Estimates, from a fitted model

Each compound, then its ML-estimated formation enthalpy per atom [eV/atom]
HfNd2S9SiTh: -1.90
U₂SmP₃O₁₃: -3.22
Y2.9Th0.1Ga5O12: -2.94
ThCo₂: -0.25
ThN₂: -1.49
UH₆S₅Cl₂: -0.66
AmS₂: -1.87
AcTiCl₇: -2.20
Pu₇Cu₁₀: -0.17
Mg₉UAs₈: -0.76
Rb₂AgPuBr₆: -1.73
Np2S5: -1.55
U1.39Ti1.61O6: -3.51
Rb₂NaPuCl₆: -2.34
Pa₃O₅: -3.50
Th₃Ni₂Ge₇: -0.68
U₂Cu₃ (space group Pnma): 0.00
LiRb₂PuF₆: -3.51
ThTl₂: -0.26
Ca₂K₂Pu₂Sn₂O₉: -2.71
Pu3In11: -0.38
Zr₀.₉Th₀.₁B₀.₉₆₉ (space group Fm3̄m): -0.78
PuNi₃Al₉: -0.48